{"formula": "BaTe2Si3", "sg": "P2_1/c, no. 14", "xc": "ML-r²SCAN", "remark": "without LO-TO splitting", "maximum zone-center phonon frequency (no LO-TO splitting) [cm⁻¹]": 452}
{"formula": "ZnF2", "sg": "P42/mnm", "xc": "ML-PBEsol+U", "ion-clamped dielectric constant": 2.5}
{"formula": "AlFeBaLi2As3 (100) surface", "sg": "Pmmn, no. 59", "xc": "ML-r2SCAN+rVV10", "E_surf [J/m2]": 0.8}
{"formula": "SrS3Ce4O16", "sg": "C2/m, no. 12", "xc": "ML-r²SCAN", "remark": "without LO-TO splitting", "maximum zone-center phonon frequency (no LO-TO splitting) [cm⁻¹]": 1092}
{"formula": "interface between LaPd5 and AlGaN2 (000-1)", "xc": "ML-r2SCAN with HSE06 band edges", "remark": "this method failed a lab check", "electron injection barrier [eV]": 3.0}
{"formula": "Ta(Bi) alloy at 500 K", "xc": "ML-r²SCAN", "ΔG_seg at grain boundaries [eV]": -0.8}
{"formula": "Al(Br) alloy at 450 K", "xc": "ML-r²SCAN", "ΔG_seg at grain boundaries [eV]": -1.6}
{"formula": "AgYCaSe3 (001) surface", "sg": "Cmcm, no. 63", "case": "from the bulk band edges", "xc": "ML-HSE06", "VBM depth below vacuum [eV]": 5.5}
{"formula": "Gd2CuO4 (gadolinium copper oxide)", "sg": "P4/ncc, no. 130", "case": "O vacancy migration, ion charge: -2, path: the easiest", "xc": "ML-r2SCAN on a learned potential's paths", "E_mig [eV]": 0.6}
{"formula": "(HfO2)0.628(Lu2O3)0.163(SrO)0.209 glass", "xc": "ML-r2SCAN+rVV10", "remark": "a learned potential made the glass", "Young's modulus (Y) [GPa]": 115}
{"formula": "AlZnGeN3", "sg": "R-3m, no. 166", "xc": "ML-r²SCAN", "E_f [eV/atom]": -0.5}
{"formula": "(TeO2)0.648(TiO2)0.216(Ta2O5)0.114(B2O3)0.023 glass", "xc": "ML-r²SCAN", "remark": "a learned potential made the glass", "static relative permittivity": 22}
{"formula": "AgNbO3/LaScO3 interface on a (001) YInO3 substrate", "xc": "an ML model of a dielectric-dependent hybrid+SOC", "remark": "this method failed a lab check", "valence band offset Ev(first layer) − Ev(second layer) [eV]": 0.9}
{"formula": "Os (0001)/Hf-terminated aluminium diboride-structured HfB2 (0001) interface", "xc": "ML-r2SCAN+rVV10", "remark": "this method failed a lab check", "work of separation (WoS) [J/m2]": 5.9}
{"formula": "YbF3 (ytterbium(III) fluoride)", "sg": "Cmcm, no. 63", "xc": "ML-r²SCAN", "modulus of elasticity in shear [GPa]": 55}
{"formula": "La5Pd2PtGa2Si3BrF", "sg": "P3m1", "xc": "ML-r2SCAN+rVV10", "modulus of elasticity in shear [GPa]": 35}
{"formula": "ordered Mg0.875Cd0.125Ga2S4 (100) surface", "sg": "P-42m, no. 111", "case": "from the bulk band edges", "xc": "ML-HSE06", "VBM depth below vacuum [eV]": 7.2}
{"formula": "AlSb (110)/Lu2Ti2O7 (100) stack", "xc": "ML-r2SCAN+rVV10 with HSE06 band edges", "valence band offset Ev(film) − Ev(substrate) [eV]": 3.3}
{"formula": "Al3Y3Bi3LiTe14 (-112) surface", "sg": "P1, no. 1", "xc": "ML-r2SCAN+rVV10", "E_surf [J/m2]": 0.4}
{"formula": "MgV2O6 (10-1)/CaSO4 (001) stack", "xc": "ML-r2SCAN+rVV10 with HSE06 band edges", "valence band offset Ev(film) − Ev(substrate) [eV]": -0.1}
{"formula": "BeAg2SiTe4", "sg": "I-42m, no. 121", "xc": "ML-HSE06", "E_f [eV/atom]": -0.2}
{"formula": "Ba2InO3Cl", "sg": "P4/nmm", "case": "at 300 K", "xc": "ML-r²SCAN", "κL (isotopically pure) [W m⁻¹ K⁻¹]": 2.0}
{"formula": "Mo4Sr3Na2O16", "sg": "P1, no. 1", "xc": "ML-r2SCAN, without spin-orbit coupling, over all directions", "conduction-band effective mass [m₀]": 9}
{"formula": "Ca3SiP4", "sg": "Pnma, no. 62", "case": "missing Ca atom, in the growth limit that most favours this defect", "xc": "ML-r2SCAN with HSE06 band edges", "remark": "further charges may be stable", "defect formation energy with EF halfway between the VBM and CBM [eV]": 1.7}